orthorhombic Ba3GeAs4 (Pnma) by ML-HSE06 hybrid DFT => estimated energy gap including spin-orbit interaction 1.1 eV
BaScO2I (Cmcm) by ML-HSE06 hybrid DFT => estimated energy gap including spin-orbit interaction 4.4 eV